Machine-learning estimates for known or invented materials.

ML-r2SCAN meta-GGA predicts that Mn₂Ga₂Co₂Cu₃Ag₃Hg₁₂ [#12] has an estimated band gap with SOC of 0.00 eV.

ML-r²SCAN with HSE06's shift gives a-(TiO₂)₀.₇₂₆(La₂O₃)₀.₂₁₇(Nb₂O₅)₀.₀₅₇ (remark: a learned potential made the glass; this method failed a lab check) a n (λ = 633 nm) of 2.225.